Estimated by a model fitted to DFT

We ran ML-predicted HSE06 on Br on interstitial sites with charge -1 in WSe2 (P63/mmc) (bulk 2H) and found that its activation energy for migration is 1.24 eV.
When the nearest-neighbour configuration of one O atom in place of a host N atom and Cl at a site normally held by N in orthorhombic Si2N2O is calculated with surrogate HSE06 (remark: shallow levels aren't counted), the charge transition level (+1/-1) below the conduction band minimum is 2.24 eV.
We ran estimated HSE06 on the Ag_Al-Sc_Al complex in w-AlN (remark: shallow levels aren't counted) and found that its transition level for -1/-2 relative to the VBM is 2.22 eV.
When the nearest-neighbour pair of one Cu atom in an interstitial position and the C vacancy in diamond (C) is calculated with ML-estimated HSE06, the neutral binding energy is 7.04 eV.
When Ca substituting for Si and the P-on-Si substitution side by side in alpha-quartz SiO2 (P3221) is calculated with estimated HSE06, the neutral-state association energy is 5.99 eV.
We ran ML-HSE06 on substitutional Be on the B sublattice next to an extra, interstitial Fe atom in zinc-blende BAs and found that its complex binding energy for total charge +1 is 1.4 eV.
When mobile interstitial B carrying total charge +3 in GeO2 (α-quartz) is calculated with estimated r2SCAN, the rate-limiting migration barrier is 0.87 eV.
When the C_Al-Fe_Al pair in alpha-Al2O3 is calculated with ML-HSE06, the binding energy for all-neutral constituents is 1.79 eV.